Estimates for ideal, clean interfaces

| Formula | Functional | Remark | Work of separation W_sep [J m⁻²] |
|---|---|---|---|
| P63/mmc MnBi(10-10) on Pm-3n W(100) | surrogate r²SCAN+rVV10 | - | 2.9 |
| Sr(001) on top of YVO₄(110) | surrogate r²SCAN+rVV10 | this method failed a lab check: a work of adhesion's change between two substrates | 1.08 |
| V(110) on PtSi(011) (MnP structure) | surrogate r²SCAN+rVV10 | this method has passed no lab check, and failed one on pairs that react | 3.99 |
| Pmmn Ag3Sn(001) on R-3m LiPb(11-20) | surrogate r²SCAN+rVV10 | - | 1.08 |
| CuZn(110) on top of W₂B(101) | surrogate r²SCAN+rVV10 | this method has passed no lab check, and failed one on pairs that react | 3.7 |
| Sr(001) on LiAlO2(100) (γ-LiAlO2 structure) | surrogate r²SCAN+rVV10 | this method failed a lab check: a work of adhesion's change between two substrates | 0.36 |
| orthorhombic BaPd(010)/cubic ScPt(110) junction | surrogate r²SCAN+rVV10 | - | 1.38 |
| cubic Ag₃PO₄(110)/zinc-blende ZnTe(110) junction | surrogate r²SCAN+rVV10 | - | 0.78 |